These calculated values have been blurred a little, so none is exact

## α-quartz SiO2, nearest-neighbor pair of a H_i interstitial and a B_Si substitution
approximate HSE06 results
binding energy (positive if they attract) (B_Si(0) + H_i(+1) → B_Si–H_i(+1)): 0.59 eV

## 3C-SiC, complex of substitutional nitrogen on the carbon sublattice and a carbon vacancy
approximate HSE06 results
+3/+2 level relative to the VBM: 1.6 eV

## wurtzite ZnO (space group P63mc), nearest-neighbor pair of In at a Zn site and Ga in place of one Zn atom
approximate HSE06 results
charge-neutral pair binding energy: -0.46 eV

## silicon, Au on Si's site next to interstitial Li
approximate HSE06 results
-1/-2 level relative to the VBM: 1.6 eV